Surrogate-model predictions (not simulated directly):

ML-DFT-r2SCAN gives Y$_{2}$Nb$_{4}$Ga$_{3}$C$_{3}$ (C2/c, monoclinic) a predicted band gap E$_{g}$ of 0.00 eV.

ML-DFT-r2SCAN predicts that Nb$_{4}$SiTe$_{4}$ (Pbam, orthorhombic) has a bulk modulus B of 21.0 GPa.

ML-r2SCAN with hybrid band edges predicts that amorphous Al0.7Y0.3O1.5 on monolayer MoTe2 (remark: a learned potential made the glass; this method failed a lab check) has an electron injection barrier of 2.01 eV.

ML-DFT-r2SCAN predicts that neutral V$_{Hg}$ in Hg$_{2}$Zr$_{8}$O$_{21}$ (C2/m, monoclinic) (Hg-rich) has a formation energy of 2.66 eV.

ML-r2SCAN+rVV10 with HSE06 band edges predicts that the single-layer HfS$_{2}$/Cr(110) interface (remark: this method failed a lab check) has an E$_{c}$ − E$_{F}$ at the interface of 0.49 eV.

ML-r2SCAN+rVV10 predicts that PtAl$_{2}$Te$_{4}$ (I4/m, tetragonal) (temperature: 300) has an isotopically pure average lattice thermal conductivity at room temperature (r2SCAN, BTE) of 7.6 W/mK.

ML-HSE06 + spin-orbit coupling predicts that In0.5625Ga0.4375As/Al0.6875Ga0.3125As0.625Sb0.375 on In0.0625Al0.375Ga0.5625As(001) (remark: this method failed a lab check) has a conduction band offset (Al$_{0.6875}$Ga$_{0.3125}$As$_{0.625}$Sb$_{0.375}$ relative to In$_{0.5625}$Ga$_{0.4375}$As) of 0.70 eV.

ML-DFT-r2SCAN predicts that the (212) surface of HfRh2Ir (P4/mmm) has a vacuum work function of 4.40 eV.